Estimates, from a fitted model

# ML-estimated bandgap [eV]; ML-estimated compression modulus [GPa]; ML-estimated Debye temperature [K]
BaBiPbClO3 | 2.96, 30, 180
Ca2CuTeO6 | 2.72, 130, 460
K2Rb0.2Cs0.8PdF5 | 3.22, 31, 240
BaCu2SnHgS5 | 1.65, 51, 230
Cs2MgSnCl6 | 3.97, 23, 190
NbCu2P2S8 | 1.62, 27, 250
NaSc(BrO3)4 | 5.02, 26, 270
CuIn3As1.96Si0.04Se2 | 0.64, 57, 230